Estimates from a network trained on simulations:

ML-r²SCAN+rVV10 run on cubic LaRu2(111) deposited on cubic InP(110) (remark: this method failed a lab check) finished: work of separation = 2.13 J/m2
ML-r²SCAN+rVV10 run on I4/mmm MoSi2(001) on P63/m Ba4Ta2O9(0001) (remark: this method failed a lab check) finished: work of separation = 0.32 J/m2
ML-r²SCAN+rVV10 run on Pnma LaFeO3(100) on P4/nmm LiOH(001) (remark: this method failed a lab check) finished: work of separation = 0.53 J/m2
ML-r²SCAN+rVV10 run on Pnma Ni3B(010) on I-42m Cu2CdGeTe4(110) (remark: this method failed a lab check) finished: work of separation = 2.64 J/m2
ML-r²SCAN+rVV10 run on tetragonal Fe2B(101) deposited on hexagonal Ru(0001) (remark: this method failed a lab check) finished: work of separation = 4.75 J/m2
ML-r²SCAN+rVV10 run on rock-salt MgO(100) deposited on orthorhombic LaYO3(100) (remark: this method failed a lab check) finished: work of separation = 0.85 J/m2
ML-r²SCAN+rVV10 run on rhombohedral IrF3(01-12) deposited on cubic CdTe(110) (remark: this method failed a lab check) finished: work of separation = 1.24 J/m2
ML-r²SCAN+rVV10 run on cubic ScPd3(110) deposited on orthorhombic TiSi(210) (remark: this method failed a lab check) finished: work of separation = 3.49 J/m2
ML-r²SCAN+rVV10 run on orthorhombic LaAsTe(101) deposited on c-BN(100), fit 2 (remark: this method failed a lab check) finished: work of separation = 1.12 J/m2
ML-r²SCAN+rVV10 run on rhombohedral RbYS2(10-14) deposited on tetragonal HfO2(001), fit 2 (remark: this method failed a lab check) finished: work of separation = 0.71 J/m2
ML-r²SCAN+rVV10 run on P63/mmc Be(0001) on F-43m GaSb(110), fit 2 (remark: this method failed a lab check) finished: work of separation = 1.09 J/m2
ML-r²SCAN+rVV10 run on tetragonal KGa3(112) deposited on cubic BaZrO3(100) (remark: this method failed a lab check) finished: work of separation = 0.89 J/m2
ML-r²SCAN+rVV10 run on bcc Mo(111) deposited on hexagonal Ho(0001) (remark: this method failed a lab check) finished: work of separation = 3.74 J/m2
ML-r²SCAN+rVV10 run on P63/mmc Hf(0001) on P63/mmc Nd(0001) (remark: this method failed a lab check) finished: work of separation = 2.74 J/m2
ML-r²SCAN+rVV10 run on trigonal CaI2(0001) deposited on cubic ThN(100) (remark: this method failed a lab check) finished: work of separation = 0.53 J/m2
ML-r²SCAN+rVV10 run on I4/m Zr5Te4(110) on P3121 Te(10-10) (remark: this method failed a lab check) finished: work of separation = 0.86 J/m2
ML-r²SCAN+rVV10 run on Fm-3m Mg2Si(111) on P213 FeSi(100) (remark: this method failed a lab check) finished: work of separation = 2.32 J/m2
ML-r²SCAN+rVV10 run on hexagonal CuI(10-10) deposited on cubic YB12(111) (remark: this method failed a lab check) finished: work of separation = 1.04 J/m2
ML-r²SCAN+rVV10 run on trigonal Ta2C(10-10) deposited on cubic Li3Sb(110), fit 2 (remark: this method failed a lab check) finished: work of separation = 2.32 J/m2
ML-r²SCAN+rVV10 run on cubic HoTl(110) deposited on cubic PbS(100) (remark: this method failed a lab check) finished: work of separation = 1.44 J/m2
ML-r²SCAN+rVV10 run on hexagonal WSe2(0001) deposited on cubic PbTe(100) (remark: this method failed a lab check) finished: work of separation = 0.34 J/m2
ML-r²SCAN+rVV10 run on rock-salt NiO(100) deposited on tetragonal Ba3In2O6(001) (remark: this method failed a lab check) finished: work of separation = 1.25 J/m2
ML-r²SCAN+rVV10 run on Fm-3m CeO2(110) on I-42d ZnSiAs2(110), fit 2 (remark: this method failed a lab check) finished: work of separation = 1.69 J/m2
ML-r²SCAN+rVV10 run on P6/mmm SrAg5(10-10) on Fm-3m ThN(111), fit 2 (remark: this method failed a lab check) finished: work of separation = 2.49 J/m2
ML-r²SCAN+rVV10 run on orthorhombic Ag3PSe4(010) deposited on cubic CoSi2(111) (remark: this method failed a lab check) finished: work of separation = 1.09 J/m2
ML-r²SCAN+rVV10 run on cubic LaSb(100) deposited on fluorite-type NiSi2(110) (remark: this method failed a lab check) finished: work of separation = 1.18 J/m2
ML-r²SCAN+rVV10 run on Fm-3m K2S(110) on I4/mmm La2O2Te(101) (remark: this method failed a lab check) finished: work of separation = 0.76 J/m2
ML-r²SCAN+rVV10 run on tetragonal NbP(001) deposited on orthorhombic Sn2S3(001) (remark: this method failed a lab check) finished: work of separation = 2.72 J/m2
ML-r²SCAN+rVV10 run on tetragonal V8N(210) deposited on orthorhombic Ag2SiO3(010), fit 2 (remark: this method failed a lab check) finished: work of separation = 3.75 J/m2
ML-r²SCAN+rVV10 run on rhombohedral AgScO2(01-12) deposited on monoclinic BiO2(001) (remark: this method failed a lab check) finished: work of separation = 1.07 J/m2
ML-r²SCAN+rVV10 run on cubic In2O3(100) deposited on cubic TiCoSb(110) (remark: this method failed a lab check) finished: work of separation = 2.37 J/m2
ML-r²SCAN+rVV10 run on hexagonal SrAg5(0001) deposited on rhombohedral InSe(0001) (remark: this method failed a lab check) finished: work of separation = 0.68 J/m2